Estimated by a model fitted to DFT

| Compound | Symmetry | System | Functional | Remark | Result |
|---|---|---|---|---|---|
| monoclinic hafnia | - | Ni–Ta defect pair (Ni_i–Ta_Hf) | ML-predicted DFT-HSE06 | shallow levels aren't counted | (2+/+) level relative to the valence band maximum 2.91 eV |
| SiC | F-43m | N migration by the interstitial mechanism, 3C, charge -1 | ML-DFT-HSE06 | - | migration barrier 2.45 eV |
| theta-Al2O3 | C2/m | Cl on O's site next to Si on O's site | estimated DFT-HSE06 | shallow levels aren't counted | (+/0) level relative to the valence band maximum 3.61 eV |